Formula & Symmetry & Case & Functional & Energy to exchange two nearby atoms [eV] \\
\hline
BaPF7 & P2_1/m & P–Ba antisite pair, charge: 0 & ML-DFT-r2SCAN & 6.60 \\
CaLa8Zn2Ir4Rh2 & P2_1/m & La–Ir antisite pair, charge: 0 & ML-DFT-r2SCAN & 3.16 \\
In4Ge3O12 & P1 & In–Ge antisite pair, charge: 0 & ML-DFT-r2SCAN & 1.37 \\
Fe4Al3B2 & P4/mmm & Al–Fe antisite pair, charge: 0 & ML-DFT-r2SCAN & 1.50 \\
Ba3Bi2O & Pbam & Ba–Bi antisite pair, charge: 0 & ML-r2SCAN+rVV10 & 3.84 \\
Th6ScSb2Te5 & P-6m2 & Sc–Sb antisite pair, charge: 0 & ML-DFT-r2SCAN & 2.04 \\
Mg8RhAu2 & C2/m & Au–Mg antisite pair, charge: 0 & ML-DFT-r2SCAN & 0.86 \\
V2WRu & P4/mmm & V–W antisite pair, charge: 0 & ML-DFT-r2SCAN & -0.03 \\
MnMo2TeO7 & P-1 & Mn–Mo antisite pair, charge: 0 & ML-r2SCAN+U & 1.83 \\
HfSnSe & P4/nmm & Hf–Se antisite pair, charge: 0 & ML-DFT-r2SCAN & 5.32 \\
FeCu & P4/mmm & Fe and Cu on each other's sites, charge: 0 & ML-DFT-r2SCAN & 0.25 \\
Zr3Ti7ReB13C3 & P-6m2 & B–Ti antisite pair, charge: 0 & ML-DFT-r2SCAN & 7.71 \\
TiSbS & P213 & Ti and Sb on each other's sites, charge: 0 & ML-DFT-r2SCAN & 3.58 \\
Ca2V3O8 & C2/m & Ca–V antisite pair, charge: 0 & ML-r2SCAN+U & 2.38 \\
Mo6Co5Si7 & Ama2 & Co and Mo on each other's sites, charge: 0 & ML-DFT-r2SCAN & 1.16 \\
Zr5S4 & I4/m & Zr and S on each other's sites, charge: 0 & ML-DFT-r2SCAN & 4.33 \\